compound; space group; case; theory; remark; result
amorphous GaTeS (atomic ratio Ga:Te:S = 17:21:62); -; -; ML-HSE06; a learned potential made the glass; predicted band gap (tail states excluded) 1.68 eV
K2 Ni6 O15 Si4; P2/c; K vacancy; ML-HSE06; further charges may be stable; (0/-1) thermodynamic transition level above the valence band edge 0.65 eV
amorphous SiSe (atomic ratio Si:Se = 31:69); -; -; an ML model of a learned potential; -; density (d) 3.05 g/cm3
amorphous Si–Mg–O–N (26.5 at.% Si, 12.5 at.% Mg, 52.5 at.% O and 8.6 at.% N); -; -; ML-r2SCAN; a learned potential made the glass; predicted bandgap energy with band tails included 3.68 eV
a-HfO2/Ti3Ru interface, with 4.5 O/nm² at the interface; -; -; ML-r2SCAN; a learned potential made the glass; work per unit area to separate the interface without relaxation 3.92 J m-2
Al4 Br3 Er3 Ge3 O24 Pr6; Pm; -; ML-HSE06; -; electronic part of the relative permittivity (ε_el) 3.84
Cl2 O12 Pt1 Ru2 Sr6; P-3m1; -; ML-r2SCAN and HSE06; -; electronic part of the relative permittivity (ε_el) 3.71
Ge2 N4 Sc1(101); Pnnm; -; ML-r2SCAN; -; work function φ 5.44 eV
amorphous AlSnSe (atomic ratio Al:Sn:Se = 30:11:59); -; -; ML-r2SCAN with HSE06's shift; "a learned potential made the glass; this method failed a lab check"; predicted E_Tauc 1.72 eV
InP/GaN0.6875P0.3125 on Ge(110); -; -; ML-HSE06 + spin-orbit coupling; this method failed a lab check; conduction-band edge of GaN0.6875P0.3125 above that of InP 0.29 eV
junction between Ca0.5Pb0.5HfO3 and Ba0.5Ca0.5ZrO3, pseudomorphic on BaZrO3(001); -; -; an ML model of a dielectric-dependent hybrid + spin-orbit coupling; this method failed a lab check; conduction-band edge of Ba0.5Ca0.5ZrO3 above that of Ca0.5Pb0.5HfO3 -0.19 eV
GaAs (110)/RuB2 interface; -; -; ML-r2SCAN; -; specific interface energy γ_i 1.44 J m-2
Ga1 N1 Ti6(02-21); R-3m; -; ML-r2SCAN; -; surface energy per unit area 2.16 J m-2
LiYbF4; I41/a; (112) surface, from the bulk band edges; ML-r2SCAN+U; -; ionization potential (IP) 8.36 eV
Cu14 Gd1 Ir1 K2 O12; Fm-3m; -; ML-r2SCAN; -; modulus of elasticity in shear 21.6 GPa
a-HfSiO4/ReSi interface; -; -; ML-r2SCAN; a learned potential made the glass; work per unit area to separate the interface without relaxation 0.82 J m-2